These calculated values have been blurred a little, so none is exact.

The value we adopt for the approximate r2SCAN segregation energy (from the interior of Si0.75Ge0.25) of the Si₀.₇₅Ge₀.₂₅/Si(001) heterojunction with As on an interfacial Ge or Si site (1.69·10¹⁴ at./cm²) (remark: the alloy is an ordered stand-in) is 0.00 eV.
Density functional theory with approximate r2SCAN puts the segregation energy (from the interior of Si) for interstitial Cl at the Si₀.₇₅Ge₀.₂₅/Si(001) interface (1.69·10¹⁴ at./cm²) (remark: the alloy is an ordered stand-in) at -0.1 eV.
The approximate r2SCAN segregation energy (from the interior of Si0.5Ge0.5) for interstitial Li at the Si₀.₅Ge₀.₅/Si(111) interface (1.95·10¹⁴ at./cm²) (remark: the alloy is an ordered stand-in) is -0.05 eV.
Approximate r2SCAN puts the segregation energy (from the interior of In0.5Al0.5P) for an interstitial copper atom at the interface of In₀.₅Al₀.₅P grown on (001)-oriented In₀.₅Ga₀.₅P (0.78·10¹⁴ at./cm²) at about 0.0 eV.
At the approximate r2SCAN level, the segregation energy (from the interior of In0.5Ga0.5As) for Ga- or In-site Mn at the In₀.₅Ga₀.₅As-on-InP(001) interface (1.43·10¹⁴ at./cm²) is about 0.06 eV.
With approximate r2SCAN, the segregation energy (from the interior of Si0.25Ge0.75) for interstitial Cl at the Ge/Si₀.₂₅Ge₀.₇₅(001) interface (1.59·10¹⁴ at./cm²) (remark: another sort of site lies lower; the alloy is an ordered stand-in) is -0.03 eV.
What does approximate HSE06 give for the segregation energy (from the interior of GaAs) of Al- or Ga-site Sc at the AlAs-on-GaAs(001) interface (1.56·10¹⁴ at./cm²)? about -0.06 eV.
The approximate HSE06 prediction for the segregation energy (from the interior of Si0.75Ge0.25) of Zn in place of Ge or Si at the interface of Si0.75Ge0.25 on Si(001) (1.69×10¹⁴ per cm²) (remark: the alloy is an ordered stand-in) is about 0.01 eV.
The approximate r2SCAN number for the segregation energy (from the interior of InP) of Al- or In-site Si at the In₀.₅Al₀.₅As-on-InP(001) interface (1.43·10¹⁴ at./cm²) is about -0.11 eV.
Note on interstitial Cl at the GaP/Si(001) interface (1.69·10¹⁴ at./cm²): segregation energy (from the interior of Si) with approximate HSE06 is about 0.01 eV.
The approximate r2SCAN functional places the segregation energy (from the interior of Ge) for Sb in place of Ge at the interface of GaAs on Ge(001) (1.55×10¹⁴ per cm²) at -0.04 eV.
The approximate r2SCAN number for the segregation energy (from the interior of GaP) of interstitial O at the GaP/Si(001) interface (0.84·10¹⁴ at./cm²) is -1.65 eV.
Using approximate r2SCAN, we find that the segregation energy (from the interior of In0.5Al0.5As) for Sb in place of As or P at the interface of In0.5Al0.5As on InP(001) (1.43×10¹⁴ per cm²) is -0.02 eV.
Entry for the C-on-As substitutional defect at the interface of Al₀.₂₅Ga₀.₇₅As on (001)-oriented GaAs (1.56·10¹⁴ at./cm²): approximate r2SCAN segregation energy (from the interior of Al0.25Ga0.75As) = about -0.09 eV.
Applied to substitutional S on the Si site at the GaP/Si(001) interface (1.69·10¹⁴ at./cm²), approximate HSE06 gives the segregation energy (from the interior of Si) as -0.31 eV.
For O as an interstitial at the interface of Ge on Si0.25Ge0.75(001) (0.79×10¹⁴ per cm²) (remark: the alloy is an ordered stand-in), we find the approximate r2SCAN segregation energy (from the interior of Ge) to be -1.87 eV.
Here the segregation energy (from the interior of Si) for the Si₀.₅Ge₀.₅/Si(111) heterojunction with Sb on an interfacial Ge or Si site (1.95·10¹⁴ at./cm²) (remark: the alloy is an ordered stand-in) is given by approximate r2SCAN as about -0.1 eV.
For interstitial Cu at the Si₀.₇₅Ge₀.₂₅/Si(110) interface (0.6·10¹⁴ at./cm²) (remark: the alloy is an ordered stand-in), the approximate r2SCAN segregation energy (from the interior of Si0.75Ge0.25) is -0.06 eV.
